# Values estimated by a neural network for real and hypothetical materials

orthorhombic SnPtC (No. 29)
functional: ML-DFT (r2SCAN)
B/G: 2.36

CsLi2(NH2)3 (Cmcm), (100) surface
functional: ML-r²SCAN+rVV10
predicted surface bandgap E$_g$: 2.50 eV

trigonal Al$_{16}$Ti$_{16}$Hf$_{15}$Sr (No. 164)
functional: ML-DFT (r2SCAN)
B/G: 1.62

Y2Cu3GaAl4 (P-4m2)
functional: ML-DFT (r2SCAN)
visible light transmittance of a 10 nm film: 27.4 %

rhombohedral NiMgS$_2$ (No. 160)
functional: ML-DFT (r2SCAN)
predicted hydrostatic deformation potential of the lowest direct gap (dE/d ln V): 1.09 eV

CsK2YNb2O8 (P3m1)
functional: ML-r²SCAN shifted to the HSE06 gap
optical constant n at 589 nm: 1.82

monoclinic SnCoFeCuS$_4$ (No. 7)
functional: ML-r²SCAN+rVV10
cohesive energy (E$_{coh}$): 4.18 eV per atom

orthorhombic Al$_2$Pd$_2$Rh (No. 65)
functional: ML-DFT (r2SCAN)
imaginary part of the interband dielectric function at 0.75 eV: 23.0

MgSnAs2 (I-42d)
functional: ML-DFT (r2SCAN)
phonon free energy F$_{ph}$(50 K): 31.5 meV atom⁻¹

SrNb2As2O11 (Cm)
functional: ML-r²SCAN+U
ρ: 4.34 g cm⁻³

orthorhombic Ca$_2$PO$_4$Cl (No. 33)
functional: ML-hybrid DFT (HSE06)
optical index n: 1.659

Pnnm CaBr$_2$ (010)/P2$_1$/m V$_2$O$_5$ (001)
functional: ML-r²SCAN+rVV10
shortest nearest-neighbor distance across the interface: 2.49 Å